{"compound": "TiSi₂(010) (Fddd) with an orthorhombic BaPd(010) overlayer", "method": "ML-r2SCAN+rVV10", "remark": "this method failed a lab check", "work of separation [J/m²]": 1.40}